Task: estimate the ML-DFT-r2SCAN result for CsFePd3O8 in Cm.
Answer: energy distance to the next-lowest conduction band with the same spin orientation 0.1 eV

Q: What does ML-r²SCAN+U give for BaCa30MnO32 in P4/mmm?
A: The energy distance to the next-lowest conduction band with the same spin orientation is 0.1 eV.

Task: estimate the ML-r²SCAN+U result for Si2VO6 in P21/c.
Answer: energy distance to the next-lowest conduction band with the same spin orientation 0.0 eV

Q: What does ML-r²SCAN+U give for Cu2Se3O8 in C2/c?
A: The energy distance to the next-lowest conduction band with the same spin orientation is 0.0 eV.

Q: What does ML-r²SCAN+rVV10 give for Ra(FeH3)2(BH4)2 in Pbcn?
A: The energy distance to the next-lowest conduction band with the same spin orientation is 0.0 eV.

Task: estimate the ML-r²SCAN+U+rVV10 result for Na8Cr2Cd2CoCl20 in Pna21.
Answer: energy distance to the next-lowest conduction band with the same spin orientation 0.0 eV

Q: What does ML-DFT-r2SCAN give for TiCrRuAl in F-43m?
A: The energy distance to the next-lowest conduction band with the same spin orientation is 0.1 eV.

Task: estimate the ML-r²SCAN+rVV10 result for MnN2Te2 in P-1.
Answer: energy distance to the next-lowest conduction band with the same spin orientation 0.1 eV

Task: estimate the ML-DFT-r2SCAN result for EuAsO2Cl in P21/m.
Answer: energy distance to the next-lowest conduction band with the same spin orientation 0.1 eV

Task: estimate the ML-DFT-r2SCAN result for KPuWO4(SO4) in I-4.
Answer: energy distance to the next-lowest conduction band with the same spin orientation 0.1 eV

Q: What does ML-DFT-r2SCAN give for CrFe3Co8O16 in Ccc2?
A: The energy distance to the next-lowest conduction band with the same spin orientation is 0.0 eV.

Q: What does ML-r²SCAN+U give for K2NiGaF7 in Imma?
A: The energy distance to the next-lowest conduction band with the same spin orientation is 0.2 eV.

Task: estimate the ML-r²SCAN+U result for LiV(HPO4)2 in C2/c.
Answer: energy distance to the next-lowest conduction band with the same spin orientation 0.2 eV

Task: estimate the ML-r²SCAN+U result for Ba3Mn3Te2O16 in Cm.
Answer: energy distance to the next-lowest conduction band with the same spin orientation 0.1 eV

Q: What does ML-r²SCAN+rVV10 give for Rb2Li2USe4 in C2/m?
A: The energy distance to the next-lowest conduction band with the same spin orientation is 0.1 eV.

Task: estimate the ML-r²SCAN+U result for FrNiScF6 in P42nm.
Answer: energy distance to the next-lowest conduction band with the same spin orientation 0.0 eV

Q: What does ML-r²SCAN+U give for Cu2Lu3Nb(PO4)6 in P1?
A: The energy distance to the next-lowest conduction band with the same spin orientation is 1.8 eV.

Q: What does ML-DFT-r2SCAN give for Ca2Cu2P2H2PbO12 in P212121?
A: The energy distance to the next-lowest conduction band with the same spin orientation is 0.0 eV.

Task: estimate the ML-r²SCAN+U result for K2MgNiF6 in P4/mmm.
Answer: energy distance to the next-lowest conduction band with the same spin orientation 0.1 eV

Task: estimate the ML-r²SCAN+U+rVV10 result for NiPdI6 in P3.
Answer: energy distance to the next-lowest conduction band with the same spin orientation 0.0 eV

Task: estimate the ML-r²SCAN+U result for Ba3AsIr2W6O24 in P-1.
Answer: energy distance to the next-lowest conduction band with the same spin orientation 0.3 eV

Task: estimate the ML-DFT-r2SCAN result for BeOsF6 in R-3.
Answer: energy distance to the next-lowest conduction band with the same spin orientation 0.0 eV

Task: estimate the ML-r²SCAN+U result for Mg2NiTa2O8 in C2/c.
Answer: energy distance to the next-lowest conduction band with the same spin orientation 0.0 eV

Q: What does ML-r²SCAN+U give for BaNdCoO4 in P212121?
A: The energy distance to the next-lowest conduction band with the same spin orientation is 0.0 eV.